Estimates, from a fitted model

Columns: ML-estimated lattice parameter [ångströms]; ML-estimated formation energy [eV per atom]; ML-estimated thermal conductivity [W/(m K)]; ML-estimated point of fusion [kelvin]; ML-estimated Debye temperature [K]
Ni19Pr5B6 [P6/mmm, no. 191] = 4.902 -0.42 24 1582 380
Mo3Fe2O9 [P63/m, no. 176] = 7.18 -1.87 4.3 1381 420
Y3MnCu5 [R-3] = 8.56 -0.19 9 1064 250
Si8OIr4 [I41/acd, no. 142] = 8.52 -0.67 10 1761 390
InY2Si2 [P4/mbm, no. 127] = 6.95 -0.75 16 1651 330
Ag1.76Ga1.24 [P-62m] = 7.66 -0.05 43 705 230
KAg(CO)2 [P-31c] = 6.42 -0.82 1.6 810 240
Pb0.2Mg0.2Sn0.4In0.2Te [Fm-3m] = 7.05 -0.46 0.51 957 180
GdC3H3O6 [R3m, no. 160] = 10.05 -1.56 1.9 771 370
Rb4CaNi3F12 [R-3m] = 5.119 -2.88 2.2 1303 370
Rb3NiCl5 [I4/mcm] = 8.69 -1.80 0.9 799 170
Zn2Sr3Li2Cl12 [P213, no. 198] = 9.23 -2.26 0.8 811 240
Ba6Ga5N [R-3c] = 8.38 -0.52 0.74 1028 170
DySiPd2 [Fm-3m, no. 225] = 7.55 -1.00 10 1689 240
Cd0.98Mg0.02CO3 [R-3c] = 4.970 -1.58 3.4 1289 400
In2YbBrO4 [P4/mmm, no. 123] = 4.113 -2.35 3.7 1787 310